Source of all values: a machine-learned model estimating the named method's output, not calculations or measurements. Some random noise has been added.

Within ML-estimated HSE06, the pair binding energy (energy of the isolated neutral defects minus that of the neutral pair) for a complex of the B_Si substitutional defect and Sc occupying one Ge site at nearest-neighbour separation in SiGe (F-43m) comes to 1.0 eV.
In the ML-estimated HSE06 description of a substitutional Na atom directly beside substitutional Nb in germanium (remark: all defects neutral), the defect-pair binding energy is about 2.70 eV.
Property: segregation energy (minimum dopant energy over interface sites minus its energy within the semiconductor); system: the YZn/Si(001) heterointerface hosting interstitial Cr (remark: an idealized interface); ML-estimated r2SCAN value: -2.2 eV.
The ML-estimated HSE06 functional places the pair binding strength (energy by which the neutral pair lies below its separate neutral constituents) for As at a site normally held by Hf as a nearest neighbour of a single Ti atom replacing Hf in hafnon, HfSiO4 at 1.0 eV.
For Sn(100)/NbN(001) (rock salt structure) with a sheet density of 1.2e15 F atoms per cm² between film and substrate (remark: this method has passed no lab check, and failed one on pairs that react), the relaxed film-substrate work of separation expected from ML-estimated r2SCAN+rVV10 is 0.9 J/m2.
Next is a single Pt interstitial at the interface between BaGe6 and Si(110) (remark: an idealized interface), where ML-estimated r2SCAN puts the bulk-to-interface transfer energy (dopant energy at the best interface site minus that in the semiconductor) at -1.6 eV.
The ML-estimated r2SCAN value of the relaxed film-substrate work of separation for the Rh(111)/YF3(010) (β-YF3 structure) interface with Mn at 0.70 monolayer coverage (remark: not checked against measurements) is 0.6 J/m2.
